Approximate values: calculated results with some random noise added.

For diffusion of the C(O)-V(O) complex in bixbyite yttrium(III) oxide (q = -2) (remark: At the highest saddle the closed shell isn't the lowest electronic state), the approximate HSE06 top of the highest hop in which the guest moves is 2.5 eV.
In the case of nitrogen on the oxygen site next to sulfur on the oxygen site (NO–SO) in m-hafnium dioxide (remark: a level of N_O–S_O may be missing), the binding energy (positive if they attract) (between neutral defects) from approximate HSE06 is about 0.5 eV.
The approximate r2SCAN result for the upper bound on the migration barrier (in all three dimensions) of Ti migration by the interstitial mechanism in InGaAs2 (P-4m2, ordered zinc-blende, charge +2, unpaired electrons: 2) is 0.71 eV.
For gold on a lattice site next to tin on a lattice site (AuSi–SnSi) in elemental silicon-I, we find the approximate r2SCAN binding energy (positive if they attract) (Au_Si(0) + Sn_Si(0) → Au_Si–Sn_Si(0)) to be about 0.01 eV.
Here the electron barrier from the lower sheet into the upper for a vertical SnSe2/HfS2 heterostructure of monolayers is given by approximate r2SCAN+rVV10 with HSE06 band edges as about -0.29 eV.
The entry for AlAs0.6875P0.3125/In0.125Al0.875P on GaAs(001) records the approximate HSE06 + spin-orbit coupling electron barrier from the first layer into the second as about -0.15 eV.
For the Mg2Ge(110)/BP(110) heterointerface, the valence offset (film less substrate) expected from approximate r2SCAN+rVV10 with HSE06 band edges is about 0.7 eV.
Modelling P(010) on IrSb3(110) with approximate r2SCAN+rVV10, one finds that the work of separation is 0.5 J/m².
We report the approximate r2SCAN upper bound on the migration barrier (in all three dimensions) for diffusion of the Nb(Hf)-V(Hf) complex in polar orthorhombic hafnium dioxide (q = -3) (remark: The r2SCAN search in the smaller supercell gave a path whose top lies 0.3 eV above this path's highest saddle in that same cell) as about 4.6 eV.
Going by approximate r2SCAN, the binding energy (positive if they attract) (Sc_Hf(-1) + Li_i(+1) → Sc_Hf–Li_i(0)) for scandium on the hafnium site next to the lithium interstitial (Sc(Hf)–Li(i)) in monoclinic hafnium dioxide should be about 0.78 eV.
The approximate HSE06 value of the segregation energy (from the interior of Si0.5Ge0.5) for As incorporated on Ge or Si sites at the boundary between the Si0.5Ge0.5 layer and the underlying Si(110) (1.19 x 10^14 cm^-2) (remark: the alloy is an ordered stand-in) is -0.05 eV.
Approximate r2SCAN puts the lowest energy found relative to the nearest pair (charge +3, 3.56 Å apart) for Ge on Al's site next to a vacancy of O in alpha-Al2O3 (R-3c) (remark: Ge_Al–v_O can rearrange into a lower defect) at -0.21 eV.
